Surrogate-model predictions

compound  space group  system  theory  remark  result
diamond (C)  -  substitutional Sb dopant paired with H in an interstitial position  ML-estimated HSE06  shallow levels aren't counted  donor level (+1/0) above Ev 2.49 eV
monoclinic ZrO2  P21/c  P on O's site next to Re on Zr's site  estimated HSE06  -  binding energy of the complex (Fermi level at the host's own trapped hole's level, > 0 is attractive) -4.29 eV